# Learned estimates of DFT results for possibly hypothetical materials

[ML-HSE06 on a learned potential's paths] SrTiGe2O7 (C2), Ti migration by the vacancy mechanism, charge: 2, path: the easiest: migration barrier = 2.16 eV
[ML-DFT (r2SCAN)] BCd2Rh2 (Cmcm): E_form = -0.32 eV/atom
[ML-r2SCAN+rVV10 with HSE06 band edges] Re(10-10)/1L GeS contact (remark: this method failed a lab check): n-type SBH = 0.81 eV
[ML-DFT (r2SCAN)] AsNaSiTe (Pca2_1), (010) face: ionization potential (IP) = 4.29 eV
[ML-r2SCAN with HSE06's shift] amorphous Mo78P22 oxide (remark: a learned potential made the glass; this method failed a lab check): predicted Tauc band gap = 3.90 eV
[ML-DFT (r2SCAN)] PtSb/a-HfO2 stack (remark: a learned potential made the glass; this method failed a lab check): WF_eff = 4.76 eV
[ML-r2SCAN+rVV10 with HSE06 band edges] CuPd(110)/baddeleyite-structured HfO2(001) interface: n-type SBH = 2.03 eV
[ML-DFT (r2SCAN)] cadmium orthoborate (Pnnm): E_form = -1.91 eV/atom